These calculated values have been blurred a little, so none is exact.

Modelling an oxygen–yttrium divacancy (V$_\text{O}$–V$_\text{Y}$) in cubic yttrium sesquioxide with approximate DFT-HSE06, one finds that the binding energy (positive if they attract) (between neutral defects) is 6.10 eV.
Question: For the Ta-Y pair (Ta$_\text{Hf}$–Y$_\text{Hf}$) in hafnium zirconate (Pc, modeled as an ordered alloy), what is the binding energy (positive if they attract) (between neutral defects) in approximate DFT-HSE06? Answer: 3.75 eV.
With exchange and correlation described by approximate DFT-HSE06, the binding energy (positive if they attract) (between neutral defects) for the H-O pair (H$_\text{i}$–O$_\text{i}$) in cubic yttrium sesquioxide is 3.5 eV.
The approximate DFT-HSE06 prediction for the binding energy (positive if they attract) (between neutral defects) of the Nb-S pair (Nb$_\text{Hf}$–S$_\text{O}$) in monoclinic hafnium(IV) oxide (P2$_{1}$/c) (remark: a level of Nb_Hf–S_O may be missing) is about 0.33 eV.
Next is the C-F pair (C$_\text{O}$–F$_\text{O}$) in hafnium(IV) oxide (Pca2$_{1}$), where approximate DFT-HSE06 puts the binding energy (positive if they attract) (between neutral defects) at about 3.3 eV.
Turning to the O-O pair (O$_\text{C}$–O$_\text{C}$) in diamond (carbon), the approximate DFT-HSE06 binding energy (positive if they attract) (between neutral defects) amounts to 5.25 eV.
Using approximate DFT-HSE06, we find that the binding energy (positive if they attract) (between neutral defects) for the N-vacancy pair (N$_\text{S}$–V$_\text{S}$) in tungstenite (tungsten(IV) sulfide) (P6$_{3}$/mmc) is 0.9 eV.
